formula; space group; system; method; surface energy [J/m2]
BaLu12Si4O24 (-113) surface; P-1, #2; -; ML-r²SCAN; 1.10
Ta5Fe4P4 (100) surface; I4/m, #87; -; ML-r²SCAN; 2.42
Rb20Ge5O4; I222; (010) surface; ML-r²SCAN; 0.09
Ti2RaN (130) surface; Cmcm, #63; -; ML-r2SCAN+rVV10; 0.80